# Surrogate-model predictions for known or invented materials (not simulated directly)

ML-DFT (r2SCAN) run on monoclinic strontium diarsenate (space group C2/c), (10-1) slab finished: valence band maximum below the vacuum level = 7.13 eV
ML-DFT (r2SCAN) run on orthorhombic ordered Ge0.125Si0.875C (space group Pmm2) finished: elastic shear modulus = 199 GPa
ML-DFT (r2SCAN) run on amorphous ZrO2 with a Cr3Pt overlayer (remark: a learned potential made the glass) finished: unrelaxed work of separation = 2.87 J/m²
ML-DFT (r2SCAN) run on BaGe(AsO4)2 (space group C2/m), (100) surface, from the bulk band edges finished: valence band maximum below the vacuum level = 9.28 eV